Estimates, from a fitted model

Each compound, then its ML-estimated thermal conductivity [W/(m K)]
Na3Ti6In2Bi3O21: 1.3
CrGeSe3: 2.8
CrPSe4: 3.3
Ni2SbPd2: 26
Pr0.8La0.2Br3: 0.52
Cr4S3: 3.1
HfAgIrN3O5: 2.3
Dy6NbSb2 [P-62m]: 3.0
BaAl2Ga2GeSe9: 0.63
HTaO3: 5.2
SrTaTe3: 1.5
AlErMn2: 9
Ca3Nb2Rh2O11: 3.2
AlAgMo2Se3S3: 1.9
Gd3H3Mo8O30: 2.1
Ca4Eu5B3O16: 4.8
EuHgGe2P4: 2.3
HoMo0.4851S0.5049O0.006: 6.3
HoSc0.171La0.729Sb: 4.5
Fe2Mo2O7 [Fd-3m]: 3.4
CsGdSe2O6: 1.3
RbPrW2O8 [C2/c]: 2.4
lithium aluminum disulfide: 10
AgAs0.3Sb0.7Se2: 0.38
TiFeBi0.66Sm0.34PbO6: 1.6
Ba0.7Sr0.3F2: 3.1
BeAl1.97Sc0.03O4: 26
HgIrSe3: 1.5
Ni1.92Zr0.08C0.963: 15
CsGaS2O8 [P-1]: 2.1
CsBi(TeO4)2: 1.5
Li3EuCl6: 1.4